# Surrogate-model predictions (not first-principles results)

We ran ML-HSE06 + SOC on Hg0.3125Cd0.125Mg0.5625S0.4375Se0.5625/CdS0.5625Se0.4375 on InP(001) (remark: this method failed a lab check) and found that its conduction-band edge of CdS0.5625Se0.4375 above that of Hg0.3125Cd0.125Mg0.5625S0.4375Se0.5625 is -0.18 eV.
When the (201) facet of V6NiIn in Pm-3 is calculated with ML-r2SCAN meta-GGA, the r²SCAN adsorption energy of H is -1.09 eV.
We ran ML-r2SCAN with HSE06 band edges on Zr2Cu/Ge(111) (remark: this method failed a lab check) and found that its n-SBH is 0.47 eV.
When a Sb_Gd center in double perovskite Sr2GdSbO6 (under the most favorable growth conditions for the defect) is calculated with ML-r2SCAN with HSE06 band edges (remark: further charges may be stable), the E_form (E_F at midgap) is 0.63 eV.